{"compound": "Ca2SmNbO6", "space_group": "Fm-3m", "method": "ML-r2SCAN", "remark": "without LO-TO splitting", "maximum zone-center phonon frequency (no LO-TO splitting) [cm⁻¹]": 809}
{"compound": "AgInGeS4", "space_group": "I-4", "method": "ML-r²SCAN+rVV10", "mh [m_0]": 1.61}
{"compound": "Cs2Na2TiSnB8O17(1 0 1)", "space_group": "P4/nmm", "system": "from the bulk band edges", "method": "ML-HSE06", "VBM depth below vacuum [eV]": 6.01}
{"compound": "UFeAl2", "space_group": "Cmcm", "method": "ML-r²SCAN, quasi-harmonic to first order", "r2SCAN-calculated average linear thermal expansivity at room temperature [×10⁻⁶ K⁻¹]": 10.9}
{"compound": "lanthanum(III) selenite (La2(SeO3)3)", "space_group": "Pnma", "method": "ML-r2SCAN", "shear modulus μ [GPa]": 27.9}
{"compound": "LaIr5/ZnSe(001) Schottky junction", "method": "ML-r²SCAN with HSE06 band edges", "remark": "this method failed a lab check", "φBn [eV]": 0.86}
{"compound": "CuZnGe2O6", "space_group": "C2/c", "method": "ML-HSE06", "predicted bandgap [eV]": 3.62}
{"compound": "cadmium metavanadate (CdV2O6)", "space_group": "P21/c", "system": "(2 0 1) slab", "method": "ML-r2SCAN", "VBM depth below vacuum [eV]": 7.72}